Machine-learning estimates, not calculations

When a SiC(100) [F4̄3m]/CaCl₂(110) stack is calculated with ML-estimated r2SCAN+rVV10, the interfacial work of separation is 1.56 J/m2.

When a Ta₂AlC(0001)/La₄Ti₃O₁₂(011̄2) stack is calculated with ML-estimated r2SCAN+rVV10 (remark: this method failed a lab check: work of separation), the interfacial work of separation is 1.72 J/m2.

We ran ML-estimated r2SCAN+rVV10 on P4/nmm CuMnAs(001) on R-3m SmSI(0001) (remark: this method failed a lab check: work of separation) and found that its interfacial work of separation is 0.55 J/m2.

When an YIr₂(100)/YB₁₂(100) stack is calculated with ML-estimated r2SCAN+rVV10, the interfacial work of separation is 4.4 J/m2.

We ran ML-estimated r2SCAN+rVV10 on a Ti(101̄1)/LaYO₃(110) stack (remark: this method failed a lab check: work of separation) and found that its interfacial work of separation is 2.39 J/m2.

We ran ML-estimated r2SCAN+rVV10 on a hexagonal Co(101̄0)/VB(010) stack and found that its interfacial work of separation is 5.55 J/m2.

When Pm-3m YMg(110) on P-3m1 SrMg2As2(0001) is calculated with ML-estimated r2SCAN+rVV10 (remark: this method failed a lab check: work of separation), the interfacial work of separation is 1.18 J/m2.

We ran ML-estimated r2SCAN+rVV10 on a SnSe(010) [Cmcm]/Tl₂PtCl₆(100) stack and found that its interfacial work of separation is 0.29 J/m2.